Machine-learning estimates for real and hypothetical materials:

Formula & Space group & Case & Theory & Result \\
\hline
RhNi$_4$P$_2$ & R$\bar{3}$m, No. 166 & (10$\bar{1}$7) facet & an ML model of the study of adsorption in HSE06 (starting from r2SCAN's structures) & hybrid-DFT (HSE06) adsorption energy for *H -0.67 eV \\
V$_6$PtY & Pm$\bar{3}$, No. 200 & (111) facet & ML-RPBE & DFT-RPBE CO adsorption energy -2.85 eV \\